Estimated by a model fitted to DFT

estimated r2SCAN+rVV10 run on rhombohedral CsICl2(10-11)/cubic BP(110) interface finished: ideal work of separation (W_sep) = 0.89 J m⁻²
estimated r2SCAN+rVV10 run on W(110) (Im-3m)/tetragonal ZrO2(100) interface (remark: this method failed a lab check: work of separation) finished: ideal work of separation (W_sep) = 2.02 J m⁻²